Estimated by a model fitted to DFT

Q: What does ML-estimated HSE06 give for the nearest-neighbour pair of S occupying one O site and a single C atom replacing Hf in monoclinic HfO2 (remark: shallow levels aren't counted)?
A: The transition level above valence band (+6/+4) is 0.84 eV.